Crystal  Symmetry  System  Functional  Remark  Result
tetragonal C3H6ON2  I4_1/a  -  ML-r2SCAN+rVV10  -  effective mass of electrons 2.58 m₀
orthorhombic Ba3Y3In4Ru3Pt  Pmmm  -  ML-DFT-r2SCAN  -  plasma frequency 2.84 eV
tetragonal Ba7Zn(O2)8  I4mm  -  ML-PBE0  -  E_form -1.71 eV/atom
La2BaP2O  C2/m  neutral P vacancy, P-rich  ML-DFT-r2SCAN  -  formation energy 2.86 eV
WTe7O24  P-1  -  ML-DFT-HSE06  -  estimated band gap 3.01 eV
SiO2(001) (P4_12_12)/hexagonal BaAgSb(10-12) stack, lattice match 2  -  -  ML-r2SCAN+rVV10  this method failed a lab check  W_sep 1.80 J m⁻²
monoclinic ZnNi2Hg2Pt4S12  C2/c  T/K = 300  ML-DFT-r2SCAN  -  isotopically pure κph 3.8 W m-1 K-1
rhombohedral Ca4ScTa3N8  R-3m  -  ML-DFT-r2SCAN  -  estimated band gap 0.00 eV
amorphous Hf67Nb14Mg13Cu6 oxide  -  -  ML-r2SCAN+rVV10  a learned potential made the glass  formation energy -3.43 eV/atom
tetragonal NiAl2Zn(101) surface  P4/mmm  -  ML-DFT-r2SCAN  -  E_vac − EF 4.38 eV
diamond(111)–Ir interface  -  -  ML-DFT-r2SCAN  -  interfacial energy γ 3.78 J m⁻²
rhombohedral ThAgAsO  R-3m  -  ML-DFT-r2SCAN  -  hole effective mass mp* 0.55 m₀
BiCr2PO8  Cmmm  -  ML-r2SCAN+U  -  bulk modulus B 216 GPa
tetragonal ordered CaSn0.5Ge0.5As2  I-4  substitutional Co impurity at the Ge site (Co_Ge)  ML-r2SCAN with HSE06 band edges  further charges may be stable  trap level Et − Ev (+1/0) 0.21 eV
Cu(110)–SnO monolayer interface  -  -  ML-r2SCAN+rVV10  -  energy per unit area to separate the interface into unrelaxed slabs 1.23 J m⁻²
cubic BaSr2Hf9In4N4  F-43m  -  ML-r2SCAN+rVV10  -  E_form -0.89 eV/atom